Estimates from a network trained on simulations for real and hypothetical materials.

* Ba2P2Se6 (space group P21/c), Sb on Se's site: ML-r²SCAN+rVV10 with HSE06 band edges (remark: further charges may be stable) acceptor ionization energy (-/0) 1.44 eV
* P63/mmc Ho(10-10) with a Fm-3m Ir(111) overlayer, coincidence cell 3: ML-r²SCAN+rVV10 (remark: this method failed a lab check) work of separation 4.80 J/m²
* Ba3RhO5 (space group P4/mbm): ML-r²SCAN, averaged at 300 K, over all directions ⟨mh*⟩ 3.7 m₀
* film of Fm-3m Rb2O(110) on Fm-3m PbS(110): ML-r²SCAN+rVV10 with HSE06 band edges ΔEv (Rb2O relative to PbS) -0.62 eV
* BaCo2RuO5 (space group P1): ML-r²SCAN+U CBM effective mass 6.6 m₀
* CsKAgVS4 (space group Pnma): ML-DFT-r2SCAN formation energy from the elements -1.14 eV/atom
* Pnma GeSe(001) with an I-42d AgInSe2(110) overlayer: ML-r²SCAN+rVV10 (remark: this method failed a lab check) work of separation 0.35 J/m²
* Ti2FeNi (2 2 1) surface (space group Fm-3m): ML-DFT-r2SCAN surface energy σ 2.26 J/m²